Estimates, from a fitted model

# ML-estimated elastic constant C44 [GPa]; ML-estimated enthalpy of formation ΔH_f [eV/atom]; ML-estimated Debye temperature [K]; ML-estimated thermal conductivity k [W/(m K)]; ML-estimated bulk modulus [GPa]
Rh₀.₉Co₀.₁ = 177 0.02 470 95 260
Zn₀.₇₄Fe₀.₁₈Mg₀.₀₇₅₂Cu₀.₀₀₄₈Al₁.₉₉O₄ = 143 -3.06 750 7.8 211
Cu₀.₉₆Au₀.₀₄ = 74 -0.01 330 287 145
Na8Cd3Si2Se11 = 12.2 -1.02 200 0.77 29.4
YNi₃.₈₅Ga₁.₁₅ = 68 -0.49 370 16.4 138
Mo₅SiGe₂ = 106 -0.26 500 12.5 235
Zr6In2Ni = 56 -0.39 280 11.0 100
Fm-3m K₂PdI₆ = 7.0 -0.83 110 0.66 14.7